Estimates, from a fitted model

# ML-estimated thermal conductivity [W m⁻¹ K⁻¹]; ML-estimated Debye characteristic temperature [K]; ML-estimated shear modulus [GPa]; ML-estimated atomic volume [Å³ per atom]
Y2Zr2O7, 2.21 582 92 13.08
Cs$_{0.8}$Rb$_{0.2}$F (Pm$\bar{3}$m), 0.65 183 10.9 25.8
Ag3 As6 K3 Sn2 Zn2, 1.45 209 20.6 25.2
ZnSnP$_{1.63}$As$_{0.37}$, 3.54 336 38.2 23.0
Bi5 Er3 O12, 1.49 283 42.2 15.75
Ba1 S3 Sn1, 1.02 269 27.6 24.7
Cu1 Ga1 Ta2, 24.1 311 79 15.48
Eu2MgSb2, 1.23 210 26.8 31.2